Machine-learning estimates, not calculations

crystal  space group  system  functional  result
low quartz (SiO2)  -  N on O's site next to interstitial N  estimated HSE06  binding energy when E_F lies at the valence band's top 1.46 eV
wurtzite GaN  -  1NN complex of the Ti_Ga substitutional defect with Mg occupying one Ga site  ML-estimated HSE06  binding energy of the neutral pair 3.33 eV
zinc-blende GaAs  -  Ge on Ga's site next to Si on As's site  surrogate HSE06  binding energy with pair and constituents neutral 1.93 eV
HfZrO4  Pc  vacancy of Zr next to interstitial Be, an ordered alloy  ML-estimated HSE06  binding energy of the 0 complex 2.88 eV
2H-MoS2  -  extra Mn atom between lattice sites adjacent to the Fe-on-Mo substitution  ML-HSE06  pair binding energy (Fe_Mo(0) + Mn_i(+2) → Fe_Mo–Mn_i(+2)) 0.16 eV
c-BN  -  Ca on B's site next to interstitial F  ML-HSE06  Fermi-level-dependent binding energy at the valence band's top 1.56 eV
monoclinic HfO2  -  Cd_Hf-O_i pair  estimated HSE06  binding energy for Cd_Hf(-1) + O_i(0) → Cd_Hf–O_i(-1) 0.88 eV
w-AlN  -  complex of an interstitial O atom and the Y-on-Al substitution at nearest-neighbour separation  estimated HSE06  binding energy (positive if they attract) (Y_Al(0) + O_i(0) → Y_Al–O_i(0)) 0.57 eV
β-Ga2O3  C2/m  extra Cu atom between lattice sites with In substituting for Ga as its nearest neighbour  ML-HSE06  pair binding energy for a Fermi level at the host's own trapped hole's level -0.03 eV
2H-WSe2  P63/mmc  Ge at a site normally held by W adjacent to one Sc atom in place of a host W atom  surrogate HSE06  binding energy of the pair in charge state 0 0.39 eV
rutile TiO2  P42/mnm  C-on-O substitution and the H_i defect side by side  ML-estimated HSE06  binding energy (positive if they attract) (C_O(+4) + H_i(+1) → C_O–H_i(+5)) 0.35 eV
cubic InP  F-43m  As on In's site next to Sc on In's site  surrogate HSE06  binding energy (positive if they attract) (Fermi level at the conduction band's bottom) 0.12 eV